Estimates, from a fitted model

# ML-estimated index of refraction
ZnMg₂Ge₂O₇ | 1.74
Li₃FeO₈ (#121) | 1.94
K₂Mg₂Al₂Te₉Gd₂ | 2.63
N₂H₈PdF₄ | 1.53
Zn₂GeSe₄ | 2.63
Rb₂Zn₂Se₃O₁₂ (#198) | 1.63
Rb₂Cr₃Cu₂O₁₂ | 1.95
RbZr2P3O12 | 1.67
ScAl₂AgF₁₀ | 1.42
Na₃MgSi₂ClO₆ | 1.53
LiAlTi2O6·H2O | 1.93
H₂Mg₂S₃O₁₂ (#198) | 1.54
Ce3CoO6 | 2.31
Cs₂Fe₂Se₃O₁₂ | 1.80
Ca₃Al₂As₄ | 3.03
PdSiF₆ | 1.50
CsKSeO₄ | 1.55
Cs₀.₀₆F₅H₈N₁.₉₄OTa (#9) | 1.49
K₂TiCr₃Cd₃O₁₅ | 2.00
TbAg₀.₉₈Li₀.₀₂Te₂ (#113) | 3.34
CuH₁₂Cl₂O₆ | 1.56
Rb2H3CS2O9 | 1.50
Cd3In3Rh3B2O15 | 2.22
Na3Ti3SnO9F | 2.08